Estimates, from a fitted model

Columns: ML-estimated forbidden gap [eV]; ML-estimated enthalpy of formation [eV per atom]
OsSI0.22Cl0.78: 1.13 -0.47
indium gallium antimonide (In0.7Ga0.3Sb): 0.27 -0.15
Mo2.82Te0.18O4: 1.18 -1.83
Hf2Ti4Cl2O11: 3.20 -3.26
NaGa(GeSe3)2: 2.44 -0.63
monoclinic GdCd4B3Te10 (Cm, no. 8): 1.28 -0.35
Cs3.2Rb0.8Cu3Bi9S17: 0.67 -0.58
scandium oxide (ScO3): 4.46 -2.45